Estimates, from a fitted model

Columns: ML-estimated mean atomic volume [Å³]; ML-estimated Debye temperature [K]; ML-estimated formation energy [eV/atom]
Ca₂LuPNi₆ is 15.13 317 -0.54
AlCuH6S3F3 is 12.64 304 -1.15
RbSb₀.₂₅Nb₀.₇₅O₃ is 16.33 327 -2.51
TcBa₂BCl₂O₃ is 19.79 234 -2.52
Al₃H₁₂Nd is 10.87 499 -0.17
TiEuSbO₆ is 12.41 465 -2.82
ScCdGe₂ is 19.12 294 -0.46